Output of a DFT surrogate (not simulated directly):

We ran an ML model of the study of adsorption in HSE06 (starting from r2SCAN's structures) on a Cs4Ir4Pt4Ge3SiAs4(010) slab (space group No. 5) and found that its adsorption energy of H by HSE06 is 0.16 eV.
We ran an ML model of the study of adsorption in HSE06 (starting from r2SCAN's structures) on a Cu37Sb2(001) slab (space group No. 12) and found that its adsorption energy of H by HSE06 is 0.14 eV.
We ran an ML model of the study of adsorption in HSE06+D4 (starting from r2SCAN's structures) on a PuTa4S8(0001) slab (space group No. 194) and found that its adsorption energy of H by HSE06+D4 is -0.33 eV.
We ran an ML model of the study of adsorption in HSE06+D4 (starting from r2SCAN's structures) on a ScPt2Si(010) slab (space group No. 63) and found that its adsorption energy of H by HSE06+D4 is -0.53 eV.
When a MnNiIr2(001) slab (space group No. 119) is calculated with an ML model of the study of adsorption in HSE06 (starting from r2SCAN+rVV10's structures), the adsorption energy of CO by HSE06 is -2.10 eV.
When a La2Rh2Pd(010) slab (space group No. 71) is calculated with ML-RPBE, the adsorption energy of H by RPBE is -0.50 eV.
We ran ML-RPBE on a FeNi6Ga3(001) slab (space group No. 139) and found that its adsorption energy of H by RPBE is -0.26 eV.
We ran ML-DFT-r2SCAN on a Ca2AlGa3Ag4(112) slab (space group No. 99) and found that its adsorption energy of O by r2SCAN is -1.66 eV.
When a PPt5InMg(112) slab (space group No. 123) is calculated with ML-RPBE, the adsorption energy of H by RPBE is -0.48 eV.
When the (11-23) surface of Sn5As6 (space group R3m) is calculated with ML-RPBE, the adsorption energy of O by RPBE is 0.67 eV.
When a La2Y3Au2(201) slab (space group No. 12) is calculated with ML-RPBE, the adsorption energy of O by RPBE is -3.33 eV.
When a Ba3Pd3Au(001) slab (space group No. 12) is calculated with an ML model of the study of adsorption in HSE06 (starting from r2SCAN+rVV10's structures), the adsorption energy of CO by HSE06 is -1.16 eV.
We ran ML-RPBE on an Yb2V7(0001) slab (space group No. 166) and found that its adsorption energy of C by RPBE is 1.19 eV.
We ran an ML model of the study of adsorption in HSE06 (starting from r2SCAN's structures) on a Ti3P(010) slab (space group No. 63) and found that its adsorption energy of H by HSE06 is -1.34 eV.
We ran ML-RPBE on the (001) surface of Mn5Ti3 (space group I4/mmm) and found that its adsorption energy of O by RPBE is -2.19 eV.
We ran an ML model of the study of adsorption in HSE06 (starting from r2SCAN's structures) on a Sr2Ga2Fe7Ni5Ag2(0001) slab (space group No. 187) and found that its adsorption energy of CH3 by HSE06 is 0.43 eV.